ML-r2SCAN predicts that BaBiGaO$_4$ [#19] has an electron polaron effective mass of 4.7 m_0. ML-r2SCAN gives Y2TeSF2 [P4mm] an electron polaron effective mass of 0.58 m_0. ML-r2SCAN+rVV10 and r2SCAN gives BaIn$_2$Se$_4$ [#66] an electron polaron effective mass of 0.329 m_0. ML-r2SCAN predicts that AgAlTeSe [#24] has an electron polaron effective mass of 0.173 m_0.